Estimates, from a fitted model

# ML-estimated hardness [GPa]; ML-estimated Debye temperature θ_D [K]
LaB5.99Al0.1: 24, 750
K4 Ni3 P3 S12: 1.7, 230
Cd13 Sr1: 1.4, 200
NaCrAsH3O6: 4.0, 450
LiAsRh: 4.0, 300
Cd3 P3 Sm1: 3.6, 270
Ga1 K1 Te2: 1.0, 160
Ca0.6517Yb0.2793Mg2.061Al0.008 (P63/mmc, #194): 2.0, 310
Sc3C3.7N0.3: 14, 700
Nb3Sn0.874In0.046: 5.6, 230
Ba7Rh3: 1.1, 110
Eu3 Si8 Y1: 4.5, 330
Mo0.95W0.05O2: 12, 570
ScAs0.4N0.6: 10, 520
Cd0.99Zn0.01: 0.25, 210
NbIr0.0784C0.9016 (Fm-3m, #225): 16, 610